# Machine-learning estimates for real and hypothetical materials

Crystal	Space group	Functional	Remark	Result
AlGaAs (Al content 81.25%)/AlGaAs (Al content 75%) heterostructure (substrate: Ge(110))	-	ML-HSE06 with spin–orbit coupling	this method failed a lab check	band offset CBM(Al₀.₇₅Ga₀.₂₅As) − CBM(Al₀.₈₁₂₅Ga₀.₁₈₇₅As) 0.03 eV
(111) orthorhombic Mo₃Zn₆Rb₃N₁₁ surface	Fddd	ML-r2SCAN	-	ionization potential (IP) 3.51 eV